ML estimates for real and hypothetical materials (not simulated directly).

- Cr2S3 (R-3c): ML-HSEsol static dielectric constant κ 14.0